Calculated results with some random noise added

α-Al2O3, Ti on Al's site next to interstitial H
functional: approximate HSE06
-1/-2 ionization level above the VBM: 7.17 eV

4H-SiC, nearest-neighbor pair of Ge replacing a Si atom and Ga at a Si site
functional: approximate HSE06
charge-conserving binding energy for Ga_Si(0) + Ge_Si(0) → Ga_Si–Ge_Si(0): -0.28 eV